Learned estimates of DFT results (not simulated directly):

[ML-r2SCAN+rVV10] Sc5V (space group C2/m), (100) surface: E_vac − E_F = 3.13 eV
[ML-r2SCAN] InNi2Th (space group Fm-3m), (110) surface: E_vac − E_F = 3.32 eV
[ML-r2SCAN] IrTi2V (space group Ama2), (140) surface: E_vac − E_F = 3.88 eV
[ML-r2SCAN] RhSiTa (space group Pnma), (013) surface: E_vac − E_F = 4.52 eV